ML-r²SCAN+rVV10 gives Y$_{0.68}$Ge$_{0.12}$Se$_{0.2}$ glass (remark: a learned potential made the glass) a density of 4.90 g/cm³.

ML-r²SCAN+rVV10 predicts that amorphous Al3Se97 (remark: a learned potential made the glass) has a density of 4.14 g/cm³.

ML-r²SCAN+rVV10 gives amorphous Zr41Ni22Zn19Hf18 oxide (remark: a learned potential made the glass) a density of 6.48 g/cm³.

ML-r²SCAN+rVV10 predicts that Y$_{0.64}$In$_{0.36}$O$_{1.5}$ glass (remark: a learned potential made the glass) has a density of 5.72 g/cm³.

ML-r2SCAN meta-GGA gives Ni$_{0.69}$Cu$_{0.06}$Si$_{0.25}$ glass (remark: a learned potential made the glass) a density of 7.84 g/cm³.

ML-r²SCAN+rVV10 gives amorphous Hf75Y25 oxide (remark: a learned potential made the glass) a density of 8.48 g/cm³.

ML-r²SCAN+rVV10 predicts that WHfO$_{x}$N$_{y}$ glass (W:Hf = 63:37, O:N = 61:39) (remark: a learned potential made the glass) has a density of 8.40 g/cm³.

ML-r²SCAN+rVV10 gives SnSiO$_{x}$N$_{y}$ glass (Sn:Si = 67:33, O:N = 67:33) (remark: a learned potential made the glass) a density of 5.38 g/cm³.

ML-r²SCAN+rVV10 gives Ge$_{0.66}$Te$_{0.26}$S$_{0.08}$ glass (remark: a learned potential made the glass) a density of 5.18 g/cm³.

ML-r²SCAN+rVV10 predicts that Hf$_{0.59}$Te$_{0.41}$O$_{2}$ glass (remark: a learned potential made the glass) has a density of 7.37 g/cm³.

ML-r²SCAN+rVV10 predicts that Ca$_{0.46}$La$_{0.34}$Ta$_{0.2}$O$_{1.47}$ glass (remark: a learned potential made the glass) has a density of 5.50 g/cm³.

ML-r2SCAN meta-GGA gives W$_{0.66}$Y$_{0.29}$Ge$_{0.05}$ glass (remark: a learned potential made the glass) a density of 12.24 g/cm³.

ML-r2SCAN meta-GGA predicts that Fe$_{0.75}$Nb$_{0.04}$B$_{0.21}$ glass (remark: a learned potential made the glass) has a density of 7.41 g/cm³.

ML-r²SCAN+rVV10 gives Pb$_{0.39}$Ta$_{0.36}$Al$_{0.25}$O$_{1.665}$ glass (remark: a learned potential made the glass) a density of 7.19 g/cm³.

ML-r²SCAN+rVV10 predicts that Ti$_{0.31}$Ta$_{0.17}$Te$_{0.32}$Se$_{0.2}$ glass (remark: a learned potential made the glass) has a density of 6.84 g/cm³.

ML-r²SCAN+rVV10 predicts that Zn$_{0.87}$Ta$_{0.13}$O$_{1.195}$ glass (remark: a learned potential made the glass) has a density of 6.20 g/cm³.

ML-r²SCAN+rVV10 predicts that amorphous Te78Sc22 oxynitride with 50% N (remark: a learned potential made the glass) has a density of 4.97 g/cm³.

ML-r²SCAN+rVV10 predicts that Sn$_{0.45}$Zn$_{0.33}$In$_{0.22}$O$_{1.56}$ glass (remark: a learned potential made the glass) has a density of 6.45 g/cm³.

ML-r²SCAN+rVV10 gives Si$_{0.69}$Bi$_{0.2}$Ga$_{0.11}$O$_{1.845}$ glass (remark: a learned potential made the glass) a density of 3.80 g/cm³.

ML-r²SCAN+rVV10 gives Ta$_{0.89}$Y$_{0.08}$Al$_{0.03}$O$_{2.39}$ glass (remark: a learned potential made the glass) a density of 7.31 g/cm³.

ML-r²SCAN+rVV10 gives Bi$_{0.56}$Sc$_{0.28}$S$_{0.16}$ glass (remark: a learned potential made the glass) a density of 6.92 g/cm³.

ML-r2SCAN meta-GGA predicts that Co$_{0.33}$Fe$_{0.27}$Zr$_{0.15}$B$_{0.25}$ glass (remark: a learned potential made the glass) has a density of 7.43 g/cm³.

ML-r2SCAN meta-GGA gives amorphous Fe45B44Si11 (remark: a learned potential made the glass) a density of 6.21 g/cm³.

ML-r²SCAN+rVV10 gives Si$_{0.06}$Te$_{0.94}$ glass (remark: a learned potential made the glass) a density of 5.52 g/cm³.

ML-r²SCAN+rVV10 predicts that Sn$_{0.44}$Zr$_{0.21}$Zn$_{0.19}$Ga$_{0.16}$O$_{1.73}$ glass (remark: a learned potential made the glass) has a density of 6.02 g/cm³.

ML-r²SCAN+rVV10 gives Hf$_{0.6}$Si$_{0.4}$O$_{2}$ glass (remark: a learned potential made the glass) a density of 6.41 g/cm³.

ML-r²SCAN+rVV10 gives Te$_{0.63}$Ti$_{0.16}$Hf$_{0.11}$Nb$_{0.1}$O$_{2.05}$ glass (remark: a learned potential made the glass) a density of 5.56 g/cm³.

ML-r2SCAN meta-GGA predicts that Ni$_{0.22}$Nb$_{0.1}$P$_{0.68}$ glass (remark: a learned potential made the glass) has a density of 4.77 g/cm³.

ML-r2SCAN meta-GGA predicts that Co$_{0.71}$Zr$_{0.18}$W$_{0.11}$ glass (remark: a learned potential made the glass) has a density of 9.79 g/cm³.

ML-r²SCAN+rVV10 predicts that Zn$_{0.94}$Si$_{0.06}$O$_{1.06}$ glass (remark: a learned potential made the glass) has a density of 5.28 g/cm³.

ML-r²SCAN+rVV10 predicts that SiLaO$_{x}$N$_{y}$ glass (Si:La = 88:12, O:N = 84:16) (remark: a learned potential made the glass) has a density of 2.98 g/cm³.

ML-r2SCAN meta-GGA predicts that amorphous W53Zr39N8 (remark: a learned potential made the glass) has a density of 12.41 g/cm³.